Machine-learning estimates for possibly hypothetical materials (not first-principles results)

ML-r2SCAN predicts that the (10-2) surface plane of K2CuSn (No. 11) has a surface energy of 0.23 J/m2.
ML-r2SCAN predicts that the (101) surface plane of LuInS3 (No. 62) has a surface energy of 0.50 J/m2.
ML-r2SCAN gives the (10-11) surface plane of MoSb2O6(SO4)2 (No. 148) a surface energy of 0.64 J/m2.
ML-r2SCAN+rVV10 predicts that the (0001) surface plane of Na7Cd2 (No. 164) has a surface energy of 0.28 J/m2.